Estimated by a model fitted to DFT

crystal, symmetry, system, theory, result
alpha-Al2O3, R-3c, Cl on O's site next to interstitial Cu, estimated HSE06, Eb (energy released on pairing) for Cl_O^{+} + Cu_i^{+} → (Cl_O-Cu_i)^{2+} -0.01 eV
Si (elemental silicon), -, defect pair of a Fe interstitial defect and a vanadium interstitial defect, ML-HSE06, Eb (energy released on pairing) for neutral defects 0.74 eV